At the ML-r2SCAN+rVV10 level, the (10$\bar{1}$1) surface plane of rhombohedral Cd$_2$Al$_2$S$_5$ in No. 160 shows an ionization potential of 5.85 eV.
According to ML-r2SCAN meta-GGA, the (110) surface plane of tetragonal Cd$_4$Te$_3$S in No. 115 has an ionization potential of 5.72 eV.